Rough figures, taken from calculations and perturbed at random

InGaZnO4 (space group P2/m), F_O-Hf_In pair, an ordered alloy; approximate HSE06; binding energy (attraction positive) for F_O(+1) + Hf_In(+1) → F_O–Hf_In(+2) 0.04 eV
α-Al2O3, complex of Ge on the Al sublattice and the La-on-Al substitution at nearest-neighbour separation; approximate HSE06; binding energy (positive if they attract) (between neutral defects) -0.24 eV
zircon-type HfSiO4, Al_Si-F_O pair; approximate HSE06; binding energy of the +1 complex 0.46 eV
rhombohedral perovskite LaAlO3, single O vacancy and one H atom in an interstitial position side by side; approximate HSE06 (remark: the atom fills the vacancy); pair binding energy (v_O(0) + H_i(+1) → v_O–H_i(+1)) 3.75 eV
HfZrO4 (space group Pc), nearest-neighbour pair of Al on the Hf sublattice and La on the Hf sublattice, an ordered alloy; approximate HSE06 (remark: the host may rearrange around Al_Hf–La_Hf(+1); the host may rearrange around La_Hf(+1)); binding energy (attraction positive) for Al_Hf(0) + La_Hf(+1) → Al_Hf–La_Hf(+1) 1.23 eV
wurtzite GaN (space group P63mc), nearest-neighbour pair of the Mg-on-Ga substitution and a single Be atom replacing Ga; approximate HSE06; binding energy of the -2 complex -0.16 eV
cubic GaAs, substitutional Mg on the Ga site paired with a single H interstitial at nearest-neighbour distance; approximate HSE06; binding energy (positive if they attract) (between neutral defects) 1.78 eV
ZB InP, complex of a Mg atom occupying an In site and substitutional Mg on the In sublattice; approximate HSE06; binding energy for E_F pinned at mid-gap -0.24 eV